Learned estimates of DFT results for possibly hypothetical materials (not calculations).

ML-r2SCAN+rVV10 run on 87TiO2·13PbO glass (remark: a learned potential made the glass) finished: E = 103 GPa
ML-r2SCAN meta-GGA run on Ca2HfPtSe3S3 (space group I2_12_12_1), (100) facet, from the bulk band edges finished: VBM depth below vacuum = 5.6 eV
ML-r2SCAN+rVV10 run on two-layer Bi3Se4 (remark: this method failed a lab check) finished: work of separation W_sep = 0.31 J m-2
ML-HSE06 + SOC run on In0.25Al0.75N/In0.25Al0.5Ga0.25N on Al0.1875Ga0.8125N(10−10) (remark: this method failed a lab check) finished: ΔEv (In0.25Al0.75N relative to In0.25Al0.5Ga0.25N) = -0.2 eV
ML-r2SCAN+rVV10 with HSE06 band edges run on CuZn(110)/TeO2(100) interface finished: n-type barrier height = 1.7 eV
an ML model of a dielectric-dependent hybrid + SOC run on SrZrxSn1−xO3 (x = 0.25)/KTaxNb1−xO3 (x = 0.75) on a (001) SrTiO3 substrate (remark: this method failed a lab check) finished: ΔEv (SrZr0.25Sn0.75O3 relative to KTa0.75Nb0.25O3) = -0.4 eV
ML-r2SCAN meta-GGA run on NdTeGe (space group Pnma) finished: formation energy = -1.1 eV per atom
ML-r2SCAN+rVV10 run on C7H13CoN6 (space group P2_1/m) finished: formation energy = -0.1 eV per atom
ML-r2SCAN meta-GGA run on LaMgGe (space group P21/c), neutral Ge vacancy, Ge-rich finished: defect formation enthalpy ΔHf = 2.7 eV
ML-r2SCAN with HSE06 band edges run on Cu2TiF8 (space group C2/m), F on Ti's site, in the growth that favours it most (remark: further charges may be stable) finished: E_form (EF at midgap) = 3.5 eV
ML-r2SCAN+U run on AgAs2NbO6 (space group Pa-3), (210) facet finished: surface formation energy = 0.5 J m-2
ML-r2SCAN with HSE06 band edges run on ErPt2/Si(110) metal-semiconductor junction (remark: this method failed a lab check; 4f levels left out) finished: n-type barrier height = 0.6 eV
ML-r2SCANh run on Ca3V2Si2O12 (space group C2) finished: electronic part of the relative permittivity (εel) = 3.5
ML-r2SCAN meta-GGA run on Si17C9O9 (space group Cm) finished: shear modulus μ = 86 GPa
ML-r2SCAN+rVV10 run on Pb(111)/WO3(−101) interface (remark: this method failed a lab check) finished: W_sep = 0.5 J m-2
ML-r2SCAN meta-GGA run on Pd3AlH (space group P-1) finished: formation energy = -0.5 eV per atom